Estimated by a model fitted to DFT

ZrO2 [P21/c], vanadium migration by the interstitial mechanism, monoclinic, charge 0 by ML-estimated hybrid DFT (HSE06) => migration barrier 2.51 eV
BN [F-43m], Cr migration by the interstitial mechanism, zinc-blende, charge +3 by ML-predicted DFT (r2SCAN) => migration barrier 2.58 eV
wurtzite BeO [P6_3mc], V_O-mediated S_O diffusion, q = -2 by ML-estimated DFT (r2SCAN) => migration barrier 5.59 eV
HfO2 [P21/c], Br migration by the vacancy mechanism, monoclinic, on O's site, paired with a vacancy of O, charge +3 by ML-predicted hybrid DFT (HSE06) => migration barrier 2.6 eV
GaSb [F-43m], Co migration by the interstitial mechanism, zinc-blende, charge +1 by estimated DFT (r2SCAN) => migration barrier 0.42 eV
ZnTe, P_i diffusion, q = -1 by surrogate hybrid DFT (HSE06) => migration barrier 0.84 eV
GaP, V_Ga-mediated Y_Ga diffusion, q = -3 by surrogate DFT (r2SCAN) => migration barrier 2.36 eV